Output of a DFT surrogate for materials that may not exist (not first-principles results).

With ML-DFT-r2SCAN, we obtain for Ag8 Au12 Mg1 Zr2 (space group C2/m) a ΔHf of -0.24 eV atom⁻¹. Calculations on monolayer GeS on Ir(100) with ML-r²SCAN+rVV10 with HSE06 band edges (remark: this method failed a lab check) yield an n-type SBH of 0.86 eV.